{"compound": "CrUC₂", "space_group": "Fddd", "method": "ML-PBEsol", "N(E_F) [per eV per atom]": 0.94}
{"compound": "SnW₃V₂Na₂O₁₆", "space_group": "Cmm2", "method": "ML-r2SCAN", "density [g/cm3]": 6.28}
{"compound": "SiAs₂", "space_group": "Pbam", "method": "ML-r2SCAN and r2SCAN+rVV10", "lattice contribution to the permittivity ε_latt": 0.62}
{"compound": "NiY₂B₆", "space_group": "Fm-3m", "method": "ML-r2SCAN", "ε_2 at 5 eV excluding the intraband (Drude) term": 7.76}
{"compound": "As₈S₉", "space_group": "P2/c", "system": "Si_{As} center", "method": "ML-r2SCAN+rVV10, against HSE06's band edges", "depth ΔE of the deepest defect level from the closer of E_c and E_v [eV]": 1.03}
{"compound": "CdNiPdF6", "space_group": "P-31c", "method": "ML-r2SCAN+U", "conduction-band effective mass parallel to the ab plane [m_0]": 6.0}
{"compound": "La4Cu4O4Se3Pd", "space_group": "P-1", "method": "ML-r2SCAN", "electronic polarizability [Å³ per formula unit]": 47.4}
{"compound": "Pmmn Cu₃Sn (001)/P6₃/mmc Ta₄AlC₃ (0001) junction", "method": "ML-r2SCAN+rVV10", "contact potential V_c [eV]": -0.33}
{"compound": "Hf₂ZrPb₃O₉", "space_group": "Pmm2", "method": "ML-r2SCAN", "abs(d_h) [pC/N]": 15.72}
{"compound": "In₅Ba₃", "space_group": "I-43d", "method": "ML-r2SCAN", "elastic constant C11 [GPa]": 51}
{"compound": "AlGa4Ag8", "space_group": "R-3m", "method": "ML-r2SCAN", "minimum plasma energy ħω_p [eV]": 6.29}
{"compound": "Al₇InN₈", "space_group": "Cm", "system": "Nᵢ center, in the growth limit that most favours this defect", "method": "ML-r2SCAN with HSE06 band edges", "remark": "further charges may be stable", "formation energy at the VBM for charge state -1 [eV]": 8.22}